Crystal	Method	Remark	Electron barrier [eV]
single-layer ZrS2/As(0001)	ML-r²SCAN+rVV10 with HSE06 band edges	this method failed a lab check	0.3
monolayer HfS2 on Nb(110)	ML-r²SCAN+rVV10 with HSE06 band edges	this method failed a lab check	0.4